Approximate values from a learned model for materials that may not exist:

La15Ga4Rh2O36 (C2/m), single La ↔ Rh site swap, charge: 0
functional: ML-r²SCAN
energy to exchange two nearby atoms: 2.8 eV

Sb4MnTe7 (C2/m)
functional: ML-HSE
estimated band gap: 0.6 eV